However they are worded, all statements below give machine-learned estimates of the named method's results, not calculations or measurements. Some random noise has been added.

The work of separation that surrogate DFT-r2SCAN assigns to the Ni(111)/ZrO<sub>2</sub>(001) (tetragonal zirconia structure) stack with chlorine impurities at 2.6e14 cm⁻² between the layers (remark: not checked against measurements) is 0.1 J/m².
Based on surrogate r²SCAN+rVV10, the relaxed separation energy per unit area for a film of Ag(111) on IrO<sub>2</sub>(100) (rutile structure) with a sheet density of 2.8e14 fluorine atoms per cm² at the interface (remark: this method has passed no lab check, and failed one on pairs that react) is estimated at 1.9 J/m².
The relaxed work of adhesion obtained with surrogate r²SCAN+rVV10 for Al(111) on TiSi-terminated Ti<sub>5</sub>Si<sub>3</sub>(0001) (Mn5Si3 structure) with sulfur at an areal density of 12.5 nm^-2 where the two meet (remark: this method has passed no lab check, and failed one on pairs that react) is 2.30 J/m².
For a system consisting of TiN(001) bonded to B-terminated Ta<sub>2</sub>B(001) (CuAl2 structure) with 0.44 ML of carbon in between (remark: not checked against measurements), the surrogate DFT-r2SCAN relaxed work of adhesion is 0.4 J/m².
The surrogate DFT-r2SCAN value of the work of separation for the interface between Sb(0001) and La<sub>2</sub>O<sub>3</sub>(0001) (A-type sesquioxide structure) containing oxygen at a coverage of 1.14 ML (remark: not checked against measurements) is about 0.3 J/m².
The surrogate DFT-r2SCAN functional places the film-substrate work of separation (including relaxation, with the impurity remaining on the surface where it is more stable) for Ta(110) bonded to YTaO<sub>4</sub>(010) (M′-fergusonite structure) with 7.5 atoms/nm² of fluorine in between (remark: not checked against measurements) at 0.6 J/m².
According to surrogate r²SCAN+rVV10, the separation energy per unit area (after relaxation, impurity kept on the side that minimizes the energy) for a layer of Fe(110) on a substrate of SrF<sub>2</sub>(111) (fluorite structure) with oxygen at a coverage of 1/4 ML sandwiched between them (remark: this method failed a lab check: a work of adhesion's change between two substrates) equals 0.3 J/m².
Here the relaxed work of separation for Al<sub>2</sub>O<sub>3</sub>(0001) (corundum structure) coated with Ag(111), with nitrogen at a dose of 3.7e14 cm^-2 at the boundary (remark: not checked against measurements) is given by surrogate DFT-r2SCAN as 0.4 J/m².
Surrogate r²SCAN+rVV10 predicts the work of separation (relaxed separated slabs minus the joined interface, per unit area, with the impurity on its preferred side) for Y(0001) in contact with Ta-terminated Ta<sub>2</sub>B(001) (CuAl2 structure) across an interface containing hydrogen at a coverage of 0.92 ML (remark: this method has passed no lab check, and failed one on pairs that react) to be 2.6 J/m².
The surrogate DFT-r2SCAN number for the relaxed work of adhesion of the Ag(111)/NiSi<sub>2</sub>(111) (fluorite structure) interface after the addition of magnesium at 1/4 monolayer coverage (remark: not checked against measurements) is about 1.0 J/m².
Checked the surrogate r²SCAN+rVV10 relaxed adhesion energy (work per area to split the interface, minimized over which surface keeps the impurity) for Y(0001) on Ta-terminated Ta<sub>2</sub>B(001) (CuAl2 structure) with carbon at a dose of 3.7e14 cm^-2 where the two meet (remark: this method has passed no lab check, and failed one on pairs that react) and got about 3.4 J/m².
Q: What is the surrogate DFT-r2SCAN relaxed adhesion energy (work per area to split the interface, minimized over which surface keeps the impurity) for CuZn(110) on MoB<sub>2</sub>(01-12) (rhombohedral MoB<sub>2</sub> structure) with hydrogen at 0.78 monolayer coverage between them (remark: not checked against measurements)? A: about 1.0 J/m².
In this work, the impurity-modified work of separation for the Ru(0001)/GeO<sub>2</sub>(0001) (quartz structure) interface with 1.2e15 atoms/cm² of boron (remark: not checked against measurements) at the surrogate DFT-r2SCAN level is 0.0 J/m².
The entry for the interface between In(101) and NiSi<sub>2</sub>(110) (fluorite structure) containing an amount of carbon equivalent to 1.00 ML (remark: not checked against measurements) records the surrogate DFT-r2SCAN relaxed adhesion energy (work per area to split the interface, minimized over which surface keeps the impurity) as 0.8 J/m².
